Estimated by a model fitted to DFT

At the surrogate HSE06 level, the Sc_Si-H_i pair in hafnon, HfSiO4 (remark: shallow levels aren't counted) shows a transition level above valence band (+1/0) of 0.46 eV.
At the ML-HSE06 level, a single O atom replacing In next to Sn on the Ga sublattice in InGaZnO4 in P2/m (an ordered alloy) (remark: shallow levels aren't counted) shows a thermodynamic +3/+2 level above the valence band of 0.09 eV.
At the surrogate HSE06 level, W occupying one Al site and the O monovacancy on neighbouring sites in rhombohedral perovskite LaAlO3 (remark: shallow levels aren't counted) shows a +1/0 ionization level above the VBM of 4.41 eV.
At the surrogate HSE06 level, the K_Al-Sn_Al complex in θ-Al2O3 (remark: shallow levels aren't counted) shows a ε(+2/+1) − E_V of 0.22 eV.
At the ML-HSE06 level, the Ta_Hf-Zn_Hf complex in HfZrO4 in Pc (an ordered alloy) (remark: shallow levels aren't counted) shows a ε(-3/-5) referenced to the valence band edge of 5.38 eV.
According to surrogate HSE06, Sn on Zr's site next to a vacancy of Zr in monoclinic ZrO2 (remark: shallow levels aren't counted) has a location of ε(-4/-6) above the valence band edge of 4.75 eV.
According to ML-HSE06, Lu occupying one C site immediately neighbouring an interstitial O atom in 4H-SiC (remark: shallow levels aren't counted) has a position of the +2/+1 level above the VBM of 0.78 eV.
At the estimated HSE06 level, one Cl atom in place of a host N atom and the Al_B substitutional defect side by side in hexagonal BN (remark: shallow levels aren't counted) shows a +2/+1 level, VBM-referenced of 2.41 eV.